Surrogate-model predictions

compound; symmetry; case; functional; remark; result
monoclinic ZrO2; P21/c; N on O's site next to interstitial O; ML-predicted HSE; -; binding energy (positive if they attract) (between neutral defects) 1.33 eV
4H-carborundum; -; Cl–Cl complex (Cl(C)–Cl(C)); ML-HSE; shallow levels aren't counted; transition level above valence band (-1/-2) 3.11 eV
germanium; Fd-3m; C(i) diffusion, diamond-cubic, q = -2; estimated HSE; -; migration barrier 0.71 eV
zinc blende Si0.5Ge0.5; -; Sn–Bi complex (Sn(Ge)–Bi(Ge)), ordered mixed crystal; estimated HSE; -; binding energy (positive if they attract) (Bi_Ge(+1) + Sn_Ge(0) → Bi_Ge–Sn_Ge(+1)) -0.03 eV
α-aluminium oxide; R-3c; O–Be complex (O(i)–Be(Al)); surrogate HSE; shallow levels aren't counted; transition level above valence band (+2/+1) 0.5 eV
wurtzite beryllia; -; vacancy–Ta complex (v(O)–Ta(Be)); ML-predicted HSE; -; binding energy (positive if they attract) (Ta_Be(+3) + v_O(+2) → Ta_Be–v_O(+5)) -3 eV
diamond cubic Si; Fd-3m; interstitial Cr next to interstitial Ni; ML-HSE; shallow levels aren't counted; transition level below conduction band (+1/0) 0.08 eV
zirconium orthosilicate; I41/amd; vacancy–As complex (v(Si)–As(O)); surrogate HSE; -; binding energy (positive if they attract) (between neutral defects) 6.55 eV